Sr₃O₂F₂ (C2/m) | ML-r2SCAN+rVV10 | hole mass: 5 m_e
Bi₃Re electrode on amorphous SiO₂ | ML-r²SCAN (remark: a learned potential made the glass) | unrelaxed work of separation: 0.0 J/m²
KTaO₃/Ca₀.₅Sr₀.₅ZrO₃ heterojunction, pseudomorphic on KNbO₃(001) | an ML model of a dielectric-dependent hybrid + SOC (remark: this method failed a lab check) | hole barrier from the first layer into the second: 0.3 eV
Mg2Pd6Ag (P42/mnm) | ML-r²SCAN | plasma frequency: 4.5 eV
Pd₂AsSbO₆ (P2₁/c) | ML-r2SCAN+U (remark: without LO-TO splitting) | top optical phonon: 725 cm⁻¹
MnPt₂MoO₈ (I-4m2) | ML-HSE | predicted band gap: 1.5 eV
AlNb electrode on amorphous Al₂O₃, with 7 O/nm² at the interface | ML-r²SCAN (remark: a learned potential made the glass) | unrelaxed work of separation: 2.3 J/m²
Ga₀.₁₂₅Al₀.₈₇₅As/Ge₀.₉₀₆₂₅Si₀.₀₉₃₇₅ heterojunction, pseudomorphic on Si(001) | ML-HSE06 + SOC (remark: this method failed a lab check) | electron barrier from the first layer into the second: 0.2 eV
melt-quenched amorphous Hf-Al-B-La-O-N (cation ratio Hf:Al:B:La = 62:17:13:8, N/(N+O) = 0.12) | ML-r2SCAN+rVV10 (remark: a learned potential made the glass) | density: 7.7 g/cm³
La₄Mn₂I₃ (P-3m1) | ML-vdW-DF-cx | predicted band gap: 0.0 eV
RhCu14Pd (Pm) | ML-r²SCAN | plasma frequency: 5.1 eV
amorphous Al64Co30Si6 oxide | ML-r2SCAN+rVV10 (remark: a learned potential made the glass) | formation energy: -2.8 eV/atom
amorphous Ni87Fe5B8 | ML-r²SCAN (remark: a learned potential made the glass; the modulus is about 15% above a fully relaxed glass's) | Young's modulus: 127 GPa
Mn3Rh13 (Amm2) | ML-r²SCAN | resistivity at 300 K: 38 μΩ cm
La2NiO4 (P42/ncm), (100) surface, from the bulk band edges | ML-HSE | ionization potential: 5.6 eV
Rb3AsO4 (Pnma), neutral O vacancy, O-rich | ML-r²SCAN | defect formation energy: 3.0 eV
interface between HfPt₃ and Cd₂SeTe (001) | ML-r²SCAN | interface energy: 1.2 J/m²
Fe2MgSnSe4 (I-42m), Fe migration by the vacancy mechanism, charge: 1, path: the easiest | ML-HSE06 on a learned potential's paths | migration barrier: 0.8 eV
Ca electrode on amorphous SiO₂ | ML-r²SCAN (remark: a learned potential made the glass; this method failed a lab check) | effective work function: 3.0 eV
amorphous La82Si18 oxynitride with 34% N | ML-r²SCAN (remark: a learned potential made the glass) | static dielectric constant: 26
Cd₀.₇₅Hg₀.₂₅Te/MgTe heterojunction, pseudomorphic on Zn₀.₁₂₅Cd₀.₈₇₅Te(001) | ML-HSE06 + SOC (remark: this method failed a lab check) | hole barrier from the first layer into the second: 0.8 eV
melt-quenched amorphous HfZrSrOx (Hf:Zr:Sr = 70:19:11) | ML-r2SCAN with HSE06's shift (remark: a learned potential made the glass; this method failed a lab check) | predicted Tauc gap: 5.4 eV
KNaGa₂Cl₈ (R-3) | ML-r2SCAN+rVV10 | hole mass: 10 m_e
ZnMg₆N₄ (130) surface (Cmcm) | ML-r²SCAN | surface energy: 0.9 J/m²